Surrogate-model predictions

According to estimated r2SCAN+rVV10, CuS2(110) covered by Hf3Al3C5(0001) has a work of separation of 2.63 J/m².